Surrogate-model predictions

| Crystal | Space group | System | Functional | Result |
|---|---|---|---|---|
| wurtzite AlN | P63mc | Zr on Al's site next to interstitial Be | ML-estimated HSE06 | binding energy when E_F lies at mid-gap -1 eV |
| orthorhombic Si2N2O | - | Nb at a site normally held by Si directly beside a single N atom replacing O | estimated HSE06 | binding energy (positive if they attract) (Fermi level at the conduction band's bottom) -0.79 eV |
| HfSiO4 | I41/amd | Be_Hf-Ta_Si complex | ML-predicted HSE06 | binding energy (positive if they attract) (Be_Hf(-2) + Ta_Si(-1) → Be_Hf–Ta_Si(-3)) 0.32 eV |
| silicon | - | Au substituting for Si directly beside the N interstitial | surrogate HSE06 | binding energy for Au_Si(-1) + N_i(0) → Au_Si–N_i(-1) 1.41 eV |